Approximate values: calculated results with some random noise added.

Using approximate DFT (r2SCAN), we find that the electron barrier from Ge into GaAs for the GaAs/Ge(110) heterointerface is -0.01 eV.
Result for the interface of Si0.5Ge0.5 on Si(001) (remark: the alloy is an ordered stand-in), approximate DFT (r2SCAN) level, electron barrier from Si into Si0.5Ge0.5: about 0.0 eV.
What does approximate DFT (r2SCAN) give for the electron barrier from Ge into GaAs of the GaAs/Ge(001) heterointerface? -0.19 eV.
Entry for the Al0.5Ga0.5As/GaAs(001) interface: approximate hybrid DFT (HSE06) electron barrier from GaAs into Al0.5Ga0.5As = 0.30 eV.
The approximate DFT (r2SCAN) prediction for the electron barrier from Si into Si0.5Ge0.5 of the Si0.5Ge0.5/Si(001) heterointerface (remark: the alloy is an ordered stand-in) is 0.07 eV.
Approximate DFT (r2SCAN) electron barrier from GaN into AlN for the AlN/GaN(0001) interface: about 1.54 eV.
Note on the Si0.75Ge0.25/Si(110) heterointerface (remark: the alloy is an ordered stand-in): electron barrier from Si into Si0.75Ge0.25 with approximate hybrid DFT (HSE06) is -0.09 eV.
[approximate DFT (r2SCAN)] The electron barrier from Si into Si0.5Ge0.5 for the Si0.5Ge0.5/Si(110) heterointerface (remark: the alloy is an ordered stand-in) is 0.06 eV.
The entry for the interface of Si0.5Ge0.5 on Ge(001) (remark: the alloy is an ordered stand-in) records the approximate DFT (r2SCAN) electron barrier from Ge into Si0.5Ge0.5 as about -0.1 eV.
With approximate DFT (r2SCAN), the electron barrier from In0.5Ga0.5P into In0.5Al0.5P for the interface of In0.5Al0.5P on In0.5Ga0.5P(001) is about 0.3 eV.
Going by approximate DFT (r2SCAN), the electron barrier from Ge into Si0.5Ge0.5 for the Si0.5Ge0.5/Ge(001) heterointerface (remark: the alloy is an ordered stand-in) should be -0.2 eV.
